Approximate values from a learned model:

| formula | symmetry | theory | remark | result |
|---|---|---|---|---|
| GaSb/Hg0.25Zn0.375Mg0.375S0.0625Se0.9375 on AlAs0.375Sb0.625(001) | - | ML-HSE06 + SOC | this method failed a lab check | conduction band offset Ec(second layer) − Ec(first layer) -0.54 eV |
| NaMgP | P4/nmm | ML-r2SCAN | without LO-TO splitting | ω_max(Γ) 364 1/cm |